These calculated values have been blurred a little, so none is exact.

Using approximate HSE06, we find that the metastable (0/−) defect level above the top of the valence band for the F_O–Mg_Ti complex in rutile TiO₂ (remark: sensitive to the host's soft mode) is -0.24 eV.
Q: What is the approximate HSE06 highest solute-jump saddle-point energy Esp for Si migration by the vacancy mechanism in HfO2 (Pca21, polar orthorhombic, on Hf's site, paired with a vacancy of Hf, charge -4)? A: about 2.5 eV.
The W_sep that approximate r2SCAN+rVV10 assigns to B2 HoMg (110) deposited on cubic yttrium oxide (110) (remark: this method failed a lab check: work of separation) is about 2.15 J/m².
Density functional theory with approximate HSE06 with spin–orbit coupling puts the valence band offset Ev(InAs₀.₈₇₅P₀.₁₂₅) − Ev(Al₀.₅₆₂₅Ga₀.₄₃₇₅Sb) for InP₀.₁₂₅As₀.₈₇₅/Ga₀.₄₃₇₅Al₀.₅₆₂₅Sb on Al₀.₅₆₂₅Ga₀.₄₃₇₅Sb(001) at -0.24 eV.
